Estimated by a model fitted to DFT

Calculations on Pm-3m ZrIr3(111) on P-6m2 NbN(10-10) with ML-r2SCAN+rVV10 yield a work of interfacial separation of 3.1 J m-2.